Learned estimates of DFT results for real and hypothetical materials:

At the ML-r2SCAN+rVV10 with HSE06 band edges level, Cmcm CaSO4(001) on F-43m GaSb(110) shows a valence-band offset (CaSO₄ minus GaSb) of -4.10 eV. At the ML-r2SCAN+rVV10 with HSE06 band edges level, an yttrium orthosilicate (111̄)/yttrium nitride (100) stack shows a valence-band offset (Y₂SiO₅ minus YN) of -3.26 eV. According to ML-r2SCAN+rVV10 with HSE06 band edges, a cubic carbon(111)/chromium(III) chloride (0001) stack has a valence-band offset (C minus CrCl₃) of 1.01 eV. At the ML-r2SCAN+rVV10 with HSE06 band edges level, P63/mmc InSe(0001) on F-43m InSb(110) shows a valence-band offset (InSe minus InSb) of -1.03 eV. At the ML-r2SCAN+rVV10 with HSE06 band edges level, F-43m ZnS(110) on P21/c Pb2O3(100) shows a valence-band offset (ZnS minus Pb₂O₃) of 0.37 eV. According to ML-r2SCAN+rVV10 with HSE06 band edges, a tetragonal lead titanate (100)/cubic zirconia(110) stack has a valence-band offset (PbTiO₃ minus ZrO₂) of 0.92 eV. According to ML-r2SCAN+rVV10 with HSE06 band edges, a ruthenium diarsenide (010)/gadolinium aluminate (001) stack (remark: 4f levels left out) has a valence-band offset (RuAs₂ minus GdAlO₃) of 2.65 eV. At the ML-r2SCAN+rVV10 with HSE06 band edges level, a silica(001) (P4₃2₁2)/aluminum fluoride (0001) stack, fit 2 shows a valence-band offset (SiO₂ minus AlF₃) of 2.68 eV. According to ML-r2SCAN+rVV10 with HSE06 band edges, a KPrO₂(101̄4)/SrGd₂O₄(001) stack (remark: 4f levels left out) has a valence-band offset (KPrO₂ minus SrGd₂O₄) of 0.11 eV. According to ML-r2SCAN+rVV10 with HSE06 band edges, a RbPrSe₂(0001)/cubic zirconia(111) stack (remark: 4f levels left out) has a valence-band offset (RbPrSe₂ minus ZrO₂) of 4.64 eV. According to ML-r2SCAN+rVV10 with HSE06 band edges, a cubic cadmium selenide (110)/lanthanum stannate (100) stack has a valence-band offset (CdSe minus La₂Sn₂O₇) of 1.50 eV. According to ML-r2SCAN+rVV10 with HSE06 band edges, an yttrium phosphate (100)/scandium tantalate (010) stack has a valence-band offset (YPO₄ minus ScTaO₄) of -0.46 eV. According to ML-r2SCAN+rVV10 with HSE06 band edges, a lithium phosphide (0001)/potassium aurate (001) stack has a valence-band offset (Li₃P minus KAuO₂) of 2.09 eV. According to ML-r2SCAN+rVV10 with HSE06 band edges, Pm-3m CsBr(110) on R-3m Sb2Te3(0001) has a valence-band offset (CsBr minus Sb₂Te₃) of -1.60 eV. At the ML-r2SCAN+rVV10 with HSE06 band edges level, a tellurium(101̄0)/tungsten diselenide (0001) stack, fit 2 shows a valence-band offset (Te minus WSe₂) of 0.44 eV. According to ML-r2SCAN+rVV10 with HSE06 band edges, a barium iodide (100)/magnesium niobate (100) stack has a valence-band offset (BaI₂ minus MgNb₂O₆) of 1.61 eV. According to ML-r2SCAN+rVV10 with HSE06 band edges, a sodium selenide (110)/AgScO₂(0001) stack has a valence-band offset (Na₂Se minus AgScO₂) of 0.01 eV. At the ML-r2SCAN+rVV10 with HSE06 band edges level, an antimony telluride (0001)/copper indium sulfide (103) stack shows a valence-band offset (Sb₂Te₃ minus CuInS₂) of 0.38 eV. According to ML-r2SCAN+rVV10 with HSE06 band edges, P63/mmc Na3P(0001) on F-43m GaAs(100) has a valence-band offset (Na₃P minus GaAs) of -0.49 eV. At the ML-r2SCAN+rVV10 with HSE06 band edges level, a beryllium oxide (112̄0)/SiC₂N₄(100) stack shows a valence-band offset (BeO minus SiC₂N₄) of -1.70 eV. At the ML-r2SCAN+rVV10 with HSE06 band edges level, a lead sesquioxide (100)/copper indium sulfide (110) stack shows a valence-band offset (Pb₂O₃ minus CuInS₂) of -0.94 eV. At the ML-r2SCAN+rVV10 with HSE06 band edges level, a zinc thiogallate (100)/GeAsSe(001) stack shows a valence-band offset (ZnGa₂S₄ minus GeAsSe) of -1.75 eV. According to ML-r2SCAN+rVV10 with HSE06 band edges, a lanthanum oxysulfide (0001)/barium stannate (110) stack, fit 2 has a valence-band offset (La₂O₂S minus BaSnO₃) of 1.50 eV. According to ML-r2SCAN+rVV10 with HSE06 band edges, a sodium hydride (100)/aluminum antimonide (110) stack has a valence-band offset (NaH minus AlSb) of -2.19 eV. At the ML-r2SCAN+rVV10 with HSE06 band edges level, a cesium azide (100)/tristrontium silicate (100) stack, fit 2 shows a valence-band offset (CsN₃ minus Sr₃SiO₅) of -1.02 eV. At the ML-r2SCAN+rVV10 with HSE06 band edges level, a lithium iodide (110)/CsS(011) stack, fit 3 shows a valence-band offset (LiI minus CsS) of -2.37 eV. At the ML-r2SCAN+rVV10 with HSE06 band edges level, P42/mnm FeF2(101) on Cmcm InPO4(010) shows a valence-band offset (FeF₂ minus InPO₄) of 2.10 eV. According to ML-r2SCAN+rVV10 with HSE06 band edges, R3m Sb2TeSe2(0001) on R-3m Bi2Se3(0001) has a valence-band offset (Sb₂TeSe₂ minus Bi₂Se₃) of 0.65 eV. According to ML-r2SCAN+rVV10 with HSE06 band edges, a tellurium(101̄0)/cobalt(II) oxide (100) stack has a valence-band offset (Te minus CoO) of 0.87 eV. At the ML-r2SCAN+rVV10 with HSE06 band edges level, a BaAgSb(0001)/nickel titanate (0001) stack shows a valence-band offset (BaAgSb minus NiTiO₃) of 3.72 eV. According to ML-r2SCAN+rVV10 with HSE06 band edges, a calcium manganite (010)/tantalum(V) nitride (001) stack has a valence-band offset (CaMnO₃ minus Ta₃N₅) of -1.37 eV. At the ML-r2SCAN+rVV10 with HSE06 band edges level, a sodium chloride (100)/silver aluminum sulfide (101) stack shows a valence-band offset (NaCl minus AgAlS₂) of -2.28 eV.